In place of calculations or measurements, all entries below give a machine-learned model's estimate of what the named method would yield. Some random noise has been added.

Property: segregation energy (minimum dopant energy over interface sites minus its energy within the semiconductor); system: a single Sc interstitial located at the Si(001)/TaS2 boundary (remark: an idealized interface); ML-r2SCAN value: about -5.1 eV.
Within the ML-HSE06 approximation, the defect binding energy (pair and separate parts all uncharged, positive means bound) for interstitial B directly beside the Be_Si substitutional defect in silicon takes the value about 3.6 eV.
Here the pair binding energy (neutral charge states, negative if unbound) for an extra Cu atom between lattice sites paired with Se substituting for O at nearest-neighbour distance in BeO (P63mc) is given by ML-HSE06 as about 0.6 eV.
Result for the nearest-neighbour pair of one Mo atom adsorbed on the sheet and one Ga atom in place of a host Mo atom in monolayer MoS2, ML-HSE06 level, association energy (energy released on pairing, with all species neutral): 2.75 eV.
The segregation energy (dopant energy at the best interface site minus that inside the semiconductor) that ML-r2SCAN assigns to a single As atom replacing Si at the plane of contact between HfZn2 (relaxed from COD 7221109) and Si(110) (remark: an idealized interface) is about -0.56 eV.
Turning to Pb(111) on MgO(110) (rock salt structure) with a sheet density of 2.7e14 C atoms per cm² between them (remark: this method failed a lab check: a work of adhesion's change between two substrates), the ML-r2SCAN+rVV10 relaxed work of separation (cost per unit area of detaching the film, with the impurity on the more favourable face) amounts to 1.0 J/m².
ML-HSE06 | In on the Si sublattice immediately neighbouring the Zn_Ge substitutional defect in SiGe, ordered as zinc blende (the real alloy is random) | binding energy (neutral pair relative to its separate neutral parts, positive if bound) | 0.5 eV
This section concerns the interface between Ag(111) and Si2N2O(010) (sinoite structure) containing an amount of Cr equivalent to 0.67 ML (remark: not checked against measurements), whose impurity-modified work of separation in ML-r2SCAN is about 1.5 J/m².
Note on Ni occupying one Ge site next to the Cr_Si substitutional defect in SiGe, ordered as zinc blende (the real alloy is random) (remark: all defects neutral): pairwise binding energy with ML-HSE06 is about 0.9 eV.
In the case of bulk hexagonal BN containing the Sr_B substitutional defect and substitutional Zr on the B site as nearest neighbours, the pair binding energy (neutral charge states, negative if unbound) from ML-HSE06 is 5.4 eV.
This section concerns an interface between TiB2 and Si(111) containing S on the Si sublattice (remark: an idealized interface), whose segregation energy (best interface site versus semiconductor bulk, negative values favour pile-up) in ML-r2SCAN is -2.92 eV.
Going by ML-HSE06, the binding energy for Ag on the Si sublattice and C at an interstitial site on neighbouring sites in Si (Fd-3m) (remark: all defects neutral) should be 1.7 eV.
Our ML-HSE06 estimate of the neutral-pair binding energy for substitutional Sb on the Se site next to an adsorbed Au atom in monolayer WSe2 is about 1.80 eV.
System: the Ta5B6 (relaxed from COD 1511648)/Si(110) interface with one Au atom in an interstitial position (remark: an idealized interface); functional: ML-r2SCAN; segregation energy per dopant atom: about -2.2 eV.
We consider a layer of Fe(110) on a substrate of Ni2B(101) (CuAl2 structure) with 3.9 atoms of H per square nanometre sandwiched between them (remark: this method has passed no lab check, and failed one on pairs that react), for which the ML-r2SCAN+rVV10 separation energy per unit area (after relaxation, impurity kept on the side that minimizes the energy) is 4.17 J/m2.
According to ML-HSE06, the complex binding energy (sum of the two neutral formation energies minus that of the neutral pair) for a single Sb atom replacing Si and Au substituting for Si on neighbouring sites in Si equals 1.0 eV.
As for an interstitial Ni atom at the plane of contact between Er5Si3 and Si(111) (remark: an idealized interface), the segregation energy (negative when the best interface site is more stable than a site inside the semiconductor) with ML-r2SCAN comes out at -1.8 eV.
If you need the defect binding energy (pair and separate parts all uncharged, positive means bound) for a single Si atom replacing Al immediately neighbouring the Sb_Al substitutional defect in Al2O3 (C2/m), ML-HSE06 gives about 1.32 eV.
